{"compound": "a-Te–Se (52 at.% Te and 48 at.% Se)", "method": "ML-r2SCAN with HSE06's shift", "remark": "a learned potential made the glass; this method failed a lab check", "estimated Tauc gap [eV]": 0.71}
{"compound": "a-Mo–Te–Se (5 at.% Mo, 12 at.% Te and 83 at.% Se)", "method": "ML-r2SCAN with HSE06's shift", "remark": "a learned potential made the glass; this method failed a lab check", "estimated Tauc gap [eV]": 1.14}
{"compound": "a-SiHfAlOx (Si:Hf:Al = 42:30:28)", "method": "ML-r2SCAN with HSE06's shift", "remark": "a learned potential made the glass; this method failed a lab check", "estimated Tauc gap [eV]": 6.07}
{"compound": "amorphous Si68Nb32 oxynitride with 63% N", "method": "ML-r2SCAN with HSE06's shift", "remark": "a learned potential made the glass; this method failed a lab check", "estimated Tauc gap [eV]": 3.23}
{"compound": "a-Ga–Ge–Se (26 at.% Ga, 23 at.% Ge and 51 at.% Se)", "method": "ML-r2SCAN with HSE06's shift", "remark": "a learned potential made the glass; this method failed a lab check", "estimated Tauc gap [eV]": 1.13}
{"compound": "a-GaSe (atomic ratio Ga:Se = 10:90)", "method": "ML-r2SCAN with HSE06's shift", "remark": "a learned potential made the glass; this method failed a lab check", "estimated Tauc gap [eV]": 1.35}
{"compound": "a-SiYTaOx (Si:Y:Ta = 50:39:11)", "method": "ML-r2SCAN with HSE06's shift", "remark": "a learned potential made the glass; this method failed a lab check", "estimated Tauc gap [eV]": 5.57}
{"compound": "a-SiLaPOx (Si:La:P = 62:24:14)", "method": "ML-r2SCAN with HSE06's shift", "remark": "a learned potential made the glass; this method failed a lab check", "estimated Tauc gap [eV]": 6.69}
{"compound": "a-ScLaTaOx (Sc:La:Ta = 63:32:5)", "method": "ML-r2SCAN with HSE06's shift", "remark": "a learned potential made the glass; this method failed a lab check", "estimated Tauc gap [eV]": 5.22}
{"compound": "amorphous Zn43S27Ge23Al7 oxide", "method": "ML-r2SCAN with HSE06's shift", "remark": "a learned potential made the glass; this method failed a lab check", "estimated Tauc gap [eV]": 4.44}
{"compound": "a-AlTaTiOx (Al:Ta:Ti = 36:34:30)", "method": "ML-r2SCAN with HSE06's shift", "remark": "a learned potential made the glass; this method failed a lab check", "estimated Tauc gap [eV]": 4.35}
{"compound": "a-Hf-Zr-Ca-O-N (cation ratio Hf:Zr:Ca = 82:11:7, N/(N+O) = 0.29)", "method": "ML-r2SCAN with HSE06's shift", "remark": "a learned potential made the glass; this method failed a lab check", "estimated Tauc gap [eV]": 3.62}
{"compound": "amorphous Sn82Mo11Ta7 oxide", "method": "ML-r2SCAN with HSE06's shift", "remark": "a learned potential made the glass; this method failed a lab check", "estimated Tauc gap [eV]": 3.01}
{"compound": "a-AlPSiOx (Al:P:Si = 61:23:16)", "method": "ML-r2SCAN with HSE06's shift", "remark": "a learned potential made the glass; this method failed a lab check", "estimated Tauc gap [eV]": 6.55}
{"compound": "amorphous Si58Al32B10 oxynitride with 51% N", "method": "ML-r2SCAN with HSE06's shift", "remark": "a learned potential made the glass; this method failed a lab check", "estimated Tauc gap [eV]": 5.09}
{"compound": "amorphous yttrium tantalum oxide (Ta/(Y+Ta) = 0.22)", "method": "ML-r2SCAN with HSE06's shift", "remark": "a learned potential made the glass; this method failed a lab check", "estimated Tauc gap [eV]": 5.11}
{"compound": "a-Hf-Y-La-O-N (cation ratio Hf:Y:La = 80:14:6, N/(N+O) = 0.41)", "method": "ML-r2SCAN with HSE06's shift", "remark": "a learned potential made the glass; this method failed a lab check", "estimated Tauc gap [eV]": 3.40}
{"compound": "a-Ge–Te–S (27 at.% Ge, 54 at.% Te and 19 at.% S)", "method": "ML-r2SCAN with HSE06's shift", "remark": "a learned potential made the glass; this method failed a lab check", "estimated Tauc gap [eV]": 0.73}
{"compound": "a-Sb–Te–Se (27 at.% Sb, 23 at.% Te and 50 at.% Se)", "method": "ML-r2SCAN with HSE06's shift", "remark": "a learned potential made the glass; this method failed a lab check", "estimated Tauc gap [eV]": 0.94}
{"compound": "a-Ge–Sb–Se (25 at.% Ge, 12 at.% Sb and 63 at.% Se)", "method": "ML-r2SCAN with HSE06's shift", "remark": "a learned potential made the glass; this method failed a lab check", "estimated Tauc gap [eV]": 1.56}
{"compound": "a-Ge–Sb–Te–Se (9 at.% Ge, 13 at.% Sb, 68 at.% Te and 10 at.% Se)", "method": "ML-r2SCAN with HSE06's shift", "remark": "a learned potential made the glass; this method failed a lab check", "estimated Tauc gap [eV]": 0.61}
{"compound": "a-Hf-B-Ti-O-N (cation ratio Hf:B:Ti = 60:34:6, N/(N+O) = 0.64)", "method": "ML-r2SCAN with HSE06's shift", "remark": "a learned potential made the glass; this method failed a lab check", "estimated Tauc gap [eV]": 3.15}
{"compound": "a-Hf-Nb-Al-O-N (cation ratio Hf:Nb:Al = 80:15:5, N/(N+O) = 0.51)", "method": "ML-r2SCAN with HSE06's shift", "remark": "a learned potential made the glass; this method failed a lab check", "estimated Tauc gap [eV]": 3.02}
{"compound": "a-LaNbOx (La:Nb = 53:47)", "method": "ML-r2SCAN with HSE06's shift", "remark": "a learned potential made the glass; this method failed a lab check", "estimated Tauc gap [eV]": 4.67}